A fitted model's guesses (not simulated directly):

According to ML-r²SCAN+rVV10, monolayer PtTe2 on Pb(110) has an unrelaxed work of separation W_sep of 0.55 J/m2.

According to an ML model of the study of a defect (r²SCAN, against HSE06's band edges, with one trapped carrier's self-interaction removed), Gd on the Al site in BiAlSiO5 [P21/c] (remark: further charges may be stable) has a defect formation energy at mid-gap under the most favorable growth conditions of 1.59 eV.

At the ML-HSE06 with spin-orbit coupling where it matters, over all directions level, Cs2TiMo3O12 [R3m] shows an electron band mass of 3.5 m_e.

According to ML-r²SCAN+rVV10, the Re(0001)/1L Sb2Te3 junction has an unrelaxed work of separation W_sep of 1.78 J/m2.